Estimates, from a fitted model

# ML-estimated energy gap [eV]; ML-estimated linear thermal expansion coefficient [ppm/°C]
Mn8.9Ba0.1H4F4O | 1.9 18.1
Ru0.04Zn0.96S | 3.1 6.6
IOTb | 4.5 17.4
F12Sn3Y2 | 4.7 19.2
Cs2O11S2Ti2 | 3.2 11.7
Cu3AgSn2O6 | 1.9 5.9
Cu2Zn0.77Cd0.23SnS4 [I-4] | 1.5 9.4
LaO7SmSn2 | 4.3 8.3